Rough figures, taken from calculations and perturbed at random

At the approximate r²SCAN level, Cu_i diffusion in ZrO2 (zirconium(IV) oxide) (P42/nmc) (tetragonal, q = +1) (remark: r2SCAN's barrier changed by -1.79 eV from the smaller supercell to the larger, so it may not be converged in the cell's size; With this defect the whole of the smaller supercell can distort from the tetragonal structure, and fall in r2SCAN by 0.7 eV; The lowest form's or the saddle's largest moves, in the smaller cell and then in HSE06, add up to over 0.8 Å, so HSE06's value is less sure) shows a 3D migration barrier of 1.65 eV.
According to approximate r²SCAN, F migration by the interstitial mechanism in TiO2 (I41/amd) (anatase, charge +1) (remark: At the highest saddle the closed shell isn't the lowest electronic state) has a barrier to migration along the (0 0 1) plane of 2.59 eV.
According to approximate r²SCAN, Sn_i diffusion in ordered Si0.5Ge0.5 (F-43m) (ordered zinc-blende, q = +2) (remark: In r2SCAN, at the highest saddle, a mostly empty level lies below the host's valence edge, so the defect may not quite hold this charge there; At the highest saddle the closed shell isn't the lowest electronic state) has a 3D migration barrier of 1.72 eV.
At the approximate r²SCAN level, As_i diffusion in GeO2 (germanium(IV) oxide) (P3121) (α-quartz, q = -1) shows a migration barrier at least along [0 0 1] of 1.49 eV.
At the approximate HSE level, Mo_i diffusion in Ga2O3 (gallium sesquioxide) (C2/m) (β-phase, q = +2, unpaired electrons: 2) (remark: In r2SCAN a form with the displaced host atom further from the guest, or the host further rearranged, lies up to 0.3 eV below the lowest compact form) shows a migration barrier along [0 1 0] of 1.23 eV.
According to approximate HSE, Cl_i diffusion in BN (boron nitride) (P63/mmc) (hexagonal, q = -1) has a barrier to migration along the (0 0 1) plane of 0.01 eV.
At the approximate r²SCAN level, Ru_i diffusion in Y2O3 (yttrium sesquioxide) (Ia-3) (bixbyite, q = +2) (remark: At the highest saddle the closed shell isn't the lowest electronic state; If the spin changes on the way, to 2 unpaired electrons, the barrier in r2SCAN could be as low as 3.00 eV; If the spin changes on the way, to 2 unpaired electrons, the barrier in HSE06 could be as low as 3.08 eV; If the spin changes on the way, to 4 unpaired electrons, the barrier in r2SCAN in the smaller cell could be as low as 3.35 eV) shows a 3D migration barrier of 4 eV.
According to approximate HSE, Ca_i diffusion in SiC (carborundum) (F-43m) (3C, q = +2) has a 3D migration barrier of 2.19 eV.
According to approximate r²SCAN, Mn_i diffusion in HfO2 (hafnium(IV) oxide) (P21/c) (monoclinic, q = +2, unpaired electrons: 3) (remark: If the spin changes on the way, to 5 unpaired electrons, the barrier in r2SCAN could be as low as 2.97 eV; If the spin changes on the way, to 5 unpaired electrons, the barrier in HSE06 could be as low as 2.69 eV) has a migration barrier along [1 0 1] of 3.31 eV.
According to approximate HSE, Pt_i diffusion in La2O3 (lanthanum sesquioxide) (P-3m1) (hexagonal, q = 0) has a barrier to migration along the (0 0 1) plane of 0.9 eV.